MoSSe monolayer (S side down) on a HfN (100) electrode by ML-r2SCAN+rVV10 -> work of separation without relaxation 1.66 J m⁻²
PbI$_{2}$ monolayer on a ZrSiSe electrode by ML-r2SCAN+rVV10 -> work of separation without relaxation 0.21 J m⁻²
MoSi$_{2}$N$_{4}$ monolayer on a RuO$_{2}$ (110) electrode by ML-r2SCAN+rVV10 -> work of separation without relaxation 0.39 J m⁻²
monolayer Bi2Te3 on Au(100) by ML-r2SCAN+rVV10 -> work of separation without relaxation 0.86 J m⁻²
monolayer PdS2 on IrTe2 by ML-r2SCAN+rVV10 -> work of separation without relaxation 0.31 J m⁻²
GeS monolayer on an AuIn$_{2}$ (111) electrode by ML-r2SCAN+rVV10 -> work of separation without relaxation 0.59 J m⁻²
SnSe monolayer on an As (0001) electrode by ML-r2SCAN+rVV10 -> work of separation without relaxation 0.37 J m⁻²
GaTe monolayer on a HfTe$_{2}$ electrode by ML-r2SCAN+rVV10 -> work of separation without relaxation 0.23 J m⁻²
BiOCl monolayer on a Sb (01$\bar{1}$2) electrode by ML-r2SCAN+rVV10 -> work of separation without relaxation 0.26 J m⁻²
WS$_{2}$ monolayer on an Y (0001) electrode by ML-r2SCAN+rVV10 -> work of separation without relaxation 1.77 J m⁻²
GaTe monolayer on a Fe (100) electrode by ML-r2SCAN+rVV10 -> work of separation without relaxation 1.55 J m⁻²
h-BN monolayer on an Y (0001) electrode by ML-r2SCAN+rVV10 -> work of separation without relaxation 1.12 J m⁻²
monolayer ZrS3 on IrO2(110) by ML-r2SCAN+rVV10 -> work of separation without relaxation 0.80 J m⁻²
MoTe$_{2}$ monolayer on an Ag (110) electrode by ML-r2SCAN+rVV10 -> work of separation without relaxation 0.80 J m⁻²
SnS$_{2}$ monolayer on a CuZn (110) electrode by ML-r2SCAN+rVV10 -> work of separation without relaxation 4.73 J m⁻²
monolayer α-In2Se3 (tetrahedral In down) on Os(0001) by ML-r2SCAN+rVV10 -> work of separation without relaxation 2.60 J m⁻²
PdSe$_{2}$ monolayer on a CoSi$_{2}$ (110) electrode by ML-r2SCAN+rVV10 -> work of separation without relaxation 2.53 J m⁻²
PdS$_{2}$ monolayer on an Ag (100) electrode by ML-r2SCAN+rVV10 -> work of separation without relaxation 0.80 J m⁻²
PtSe$_{2}$ monolayer on a TiTe$_{2}$ electrode by ML-r2SCAN+rVV10 -> work of separation without relaxation 0.28 J m⁻²
SnSe monolayer on a TiSe$_{2}$ electrode by ML-r2SCAN+rVV10 -> work of separation without relaxation 0.38 J m⁻²
monolayer MoS2 on Y(0001) by ML-r2SCAN+rVV10 -> work of separation without relaxation 2.11 J m⁻²
SnO monolayer on an AuAl$_{2}$ (111) electrode by ML-r2SCAN+rVV10 -> work of separation without relaxation 0.81 J m⁻²
PdSe$_{2}$ monolayer on a Cu (111) electrode by ML-r2SCAN+rVV10 -> work of separation without relaxation 1.87 J m⁻²
WSe$_{2}$ monolayer on a Rh (110) electrode by ML-r2SCAN+rVV10 -> work of separation without relaxation 1.39 J m⁻²
α-In$_{2}$Se$_{3}$ monolayer (octahedral In down) on a NbC (100) electrode by ML-r2SCAN+rVV10 -> work of separation without relaxation 0.87 J m⁻²
monolayer phosphorene on Rh(110) by ML-r2SCAN+rVV10 -> work of separation without relaxation 5.04 J m⁻²
GeSe monolayer on a Zn (0001) electrode by ML-r2SCAN+rVV10 -> work of separation without relaxation 0.59 J m⁻²
Bi$_{2}$Te$_{3}$ monolayer on an Os (0001) electrode by ML-r2SCAN+rVV10 -> work of separation without relaxation 1.92 J m⁻²
BiOCl monolayer on an AuIn$_{2}$ (111) electrode by ML-r2SCAN+rVV10 -> work of separation without relaxation 0.27 J m⁻²
WS$_{2}$ monolayer on a TiSe$_{2}$ electrode by ML-r2SCAN+rVV10 -> work of separation without relaxation 0.28 J m⁻²
MoSSe monolayer (Se side down) on a Ni (110) electrode by ML-r2SCAN+rVV10 -> work of separation without relaxation 1.41 J m⁻²
Sb$_{2}$Te$_{3}$ monolayer on a Pb (100) electrode by ML-r2SCAN+rVV10 -> work of separation without relaxation 0.40 J m⁻²